Rough figures, taken from calculations and perturbed at random.

Approximate r2SCAN+rVV10 with HSE06 band edges electron Schottky barrier for a Ru (10-10) contact to monolayer phosphorene (remark: the sheet didn't stay whole; this method failed a lab check: a barrier's change between two contacts, against spectra): 0.4 eV.
Within the approximate r2SCAN with HSE06 band edges approximation, the electron Schottky barrier for the c-BN (110)/NbB interface (remark: this method failed its lab check) takes the value 3.37 eV.
With exchange and correlation described by approximate r2SCAN+rVV10 with HSE06 band edges, the electron Schottky barrier for P3112 V6C5(0001) on Pnma ScAlO3(110) (remark: this method failed a lab check: a barrier's change between two metals on one substrate) is about 3.17 eV.
If approximate r2SCAN+rVV10 with HSE06 band edges is used for a ZrN (100) contact to monolayer MoSSe (Se side down) (remark: this method failed a lab check: a barrier's change between two contacts, against spectra), the resulting electron Schottky barrier is about 0.14 eV.
